Approximate values: calculated results with some random noise added.

In this work, the energy of segregation from the germanium interior to the interface for In substituting for Ge or Si at the interface between Si0.5Ge0.5 and the Ge(001) substrate (1.55×10¹⁴ cm⁻²) (remark: the alloy is an ordered stand-in) at the approximate r2SCAN meta-GGA level is 0.0 eV.
Approximate r2SCAN meta-GGA E_seg (relative to bulk Si0.75Ge0.25) for interstitial O at the Si0.75Ge0.25/Si(001) interface (0.84×10¹⁴ cm⁻²) (remark: the alloy is an ordered stand-in; a nearly equal site gives another shift): -0.01 eV.
In the case of Cu as an interstitial at the interface of GaAs on Ge(001) (1.55×10¹⁴ per cm²) (remark: another sort of site lies lower), the energy of segregation from the germanium interior to the interface from approximate r2SCAN meta-GGA is -0.03 eV.
With the approximate HSE06 hybrid DFT functional, the energy of segregation from the germanium interior to the interface for B_Ge or B_Si at the Ge/Si(111) interface (1.95×10¹⁴ cm⁻²) works out to 0.12 eV.
The approximate HSE06 hybrid DFT number for the energy of segregation from the germanium interior to the interface of thallium occupying the germanium site at the interface of GaAs grown on (110)-oriented germanium (1.46×10¹⁴ cm⁻²) is -0.17 eV.
The approximate HSE06 hybrid DFT energy of segregation from the silicon interior to the interface for interstitial H at the Si0.75Ge0.25/Si(001) interface (1.69×10¹⁴ cm⁻²) (remark: the alloy is an ordered stand-in) is 0.03 eV.
For C in place of Ge or Si at the interface of Ge on Si(111) (1.95×10¹⁴ per cm²), approximate r2SCAN meta-GGA gives the energy of segregation from the germanium interior to the interface as about -0.3 eV.
For Mg incorporated on Ga or In sites at the In0.5Ga0.5As/InP(001) heterojunction interface (1.43×10¹⁴ cm⁻²), we find the approximate HSE06 hybrid DFT E_seg (relative to bulk InP) to be -0.26 eV.
What does approximate r2SCAN meta-GGA give for the energy of segregation from the silicon interior to the interface of substitutional Ga on Ge or Si sites at the Si0.5Ge0.5/Si(111) interface (0.65×10¹⁴ cm⁻²) (remark: the alloy is an ordered stand-in)? about -0.20 eV.
For Si incorporated on Al or Ga sites at the Al0.25Ga0.75As/GaAs(001) heterojunction interface (1.56×10¹⁴ cm⁻²), the E_seg (relative to bulk GaAs) at the approximate r2SCAN meta-GGA level of theory is about 0.06 eV.
Approximate r2SCAN meta-GGA energy of segregation from the silicon interior to the interface for Br in an interfacial interstitial site of the Ge-on-Si(001) heterostructure (0.84×10¹⁴ cm⁻²): about -0.43 eV.
For reference, the approximate r2SCAN meta-GGA E_seg (relative to bulk Si0.5Ge0.5) for Te in place of Ge or Si at the interface of Si0.5Ge0.5 on Si(001) (1.69×10¹⁴ per cm²) (remark: the alloy is an ordered stand-in) is -0.05 eV.
The approximate r2SCAN meta-GGA energy of segregation from the silicon interior to the interface for Bi in place of Ge or Si at the interface of Si on Si0.75Ge0.25(001) (0.83×10¹⁴ per cm²) (remark: the alloy is an ordered stand-in) is 0.0 eV.
The E_seg (relative to bulk In0.25Ga0.75As) obtained with approximate r2SCAN meta-GGA for S_As at the In0.25Ga0.75As/GaAs(001) interface (0.78×10¹⁴ cm⁻²) is 0.03 eV.
The E_seg (relative to bulk In0.25Ga0.75As) obtained with approximate r2SCAN meta-GGA for S in place of As at the interface of In0.25Ga0.75As on GaAs(001) (0.78×10¹⁴ per cm²) is about 0.03 eV.
The approximate r2SCAN meta-GGA prediction for the energy of segregation from the germanium interior to the interface of Al_Ge or Al_Si at the Ge/Si(111) interface (1.95×10¹⁴ cm⁻²) is about 0.09 eV.
